Surrogate-model predictions

We ran ML-predicted r2SCAN+rVV10 on RhTe (10-10) (P6_3/mmc) on a LiPb (10-11) (R-3m) substrate and found that its work of separation is 1.21 J/m².
We ran ML-predicted r2SCAN+rVV10 on SrSn (001) (Cmcm) on a Cu2CdGeS4 (010) (Pmn2_1) substrate (remark: this method failed a lab check: work of separation) and found that its work of separation is 0.85 J/m².
We ran ML-predicted r2SCAN+rVV10 on Sr2TiO4 (001) (I4/mmm) on a CaGeN2 (001) (I-42d) substrate and found that its work of separation is 1.76 J/m².
We ran ML-predicted r2SCAN+rVV10 on IrO2 (110) (P4_2/mnm) on a Sn (110) (I4_1/amd) substrate and found that its work of separation is 2.16 J/m².
When Pm-3m AuZn(110) on Cmcm YGe3(010) is calculated with ML-predicted r2SCAN+rVV10, the work of separation is 2.38 J/m².
When Mo2C (111) (Pbcn) on a ScNbO4 (11-1) (P2/c) substrate is calculated with ML-predicted r2SCAN+rVV10 (remark: this method failed a lab check: work of separation), the work of separation is 2.2 J/m².
When Ta2N (10-10) (P-31m) on a CoSn (10-10) (P6/mmm) substrate is calculated with ML-predicted r2SCAN+rVV10, the work of separation is 3.26 J/m².
When Co (10-10) (P6_3/mmc) on a NaTmS2 (0001) (R-3m) substrate is calculated with ML-predicted r2SCAN+rVV10 (remark: this method failed a lab check: work of separation), the work of separation is 0.96 J/m².
When Pnma Ru4Si3(001) on Fd-3m HfW2(100) is calculated with ML-predicted r2SCAN+rVV10, the work of separation is 5.26 J/m².
When NaMgF3 (010) (Pnma) on a TbN (100) (Fm-3m) substrate is calculated with ML-predicted r2SCAN+rVV10, the work of separation is 0.89 J/m².
When Pm-3m FeNi3(100) on R-3c Al2O3(01-12) is calculated with ML-predicted r2SCAN+rVV10 (remark: this method failed a lab check: work of separation), the work of separation is 2 J/m².
We ran ML-predicted r2SCAN+rVV10 on AlAsO4 (0001) (P3_121) on a Ca3VN3 (010) (Cmcm) substrate and found that its work of separation is 1.87 J/m².
When P63/mmc PtSn(10-10) on Fm-3m Ag(100) is calculated with ML-predicted r2SCAN+rVV10, the work of separation is 1.64 J/m².
We ran ML-predicted r2SCAN+rVV10 on Pt (111) (Fm-3m) on a RhSi (110) (P2_13) substrate and found that its work of separation is 3.68 J/m².
When ScPd3 (110) (Pm-3m) on a TaN (11-20) (P-6m2) substrate is calculated with ML-predicted r2SCAN+rVV10, the work of separation is 3.65 J/m².
We ran ML-predicted r2SCAN+rVV10 on the YAlO3 (010)–Ir (001) interface (remark: this method failed a lab check: a work of adhesion's change between two substrates) and found that its work of separation is 2.35 J/m².
We ran ML-predicted r2SCAN+rVV10 on P21212 Pd7Se4(010) on I4/mmm Sr4P2O(110) (remark: this method failed a lab check: work of separation) and found that its work of separation is 1.63 J/m².
When Pm-3n Mo3Ga(110) on Pnnm PtGe2(010) is calculated with ML-predicted r2SCAN+rVV10, the work of separation is 3.5 J/m².
When HfO2 (100) (Pca2_1) on a Ca2Ge (001) (Pnma) substrate is calculated with ML-predicted r2SCAN+rVV10, the work of separation is 1.28 J/m².
When ThIr5 (11-21) (P6/mmm) on a Nb2B3 (010) (Cmcm) substrate is calculated with ML-predicted r2SCAN+rVV10, the work of separation is 4.98 J/m².
When Ag (110) (Fm-3m) on a Sr3BiN (110) (Pm-3m) substrate is calculated with ML-predicted r2SCAN+rVV10 (remark: this method failed a lab check: work of separation), the work of separation is 1.29 J/m².
We ran ML-predicted r2SCAN+rVV10 on Pt (111) (Fm-3m) on a CdS (0001)B (P6_3mc) substrate (remark: this method failed a lab check: work of separation) and found that its work of separation is 1.91 J/m².
We ran ML-predicted r2SCAN+rVV10 on Zr5Te4 (110) (I4/m) on a KTaO3 (110) (Pm-3m) substrate (remark: this method failed a lab check: work of separation) and found that its work of separation is 1 J/m².
When LaAlO3 (01-12) (R-3c) on a Cs2SnCl6 (100) (Fm-3m) substrate is calculated with ML-predicted r2SCAN+rVV10, the work of separation is 0.37 J/m².
We ran ML-predicted r2SCAN+rVV10 on Ir(111) on NiSi2(111) (fluorite structure) (remark: this method has passed no lab check, and failed one on pairs that react) and found that its work of separation is 4.25 J/m².
When Ge2ON2 (100) (Cmc2_1) on a ScAl3N4 (010) (Cm) [wurtzite (11-20)] substrate is calculated with ML-predicted r2SCAN+rVV10, the work of separation is 3.12 J/m².
We ran ML-predicted r2SCAN+rVV10 on CdZnTe2 (001) (P-4m2) [zincblende (100)] on a CdTe (110) (F-43m) substrate and found that its work of separation is 0.37 J/m².
When I4/mmm ZrAl3(001) on Fdd2 Ba3P4(110) is calculated with ML-predicted r2SCAN+rVV10 (remark: this method failed a lab check: work of separation), the work of separation is 1.15 J/m².
We ran ML-predicted r2SCAN+rVV10 on CuAu (101) (P4/mmm) on a Ti2GaN (0001) (P6_3/mmc) substrate and found that its work of separation is 4.12 J/m².
When InAs (111)A (F-43m) on a SrCaSn (001) (Pnma) substrate is calculated with ML-predicted r2SCAN+rVV10, the work of separation is 1.03 J/m².
We ran ML-predicted r2SCAN+rVV10 on WSe2 (0001) (P6_3/mmc) on a MgBe2N2 (10-11) (P-3m1) substrate and found that its work of separation is 0.44 J/m².
When Cr2AlC (10-10) (P6_3/mmc) on a TbZn (100) (Pm-3m) substrate is calculated with ML-predicted r2SCAN+rVV10, the work of separation is 2.87 J/m².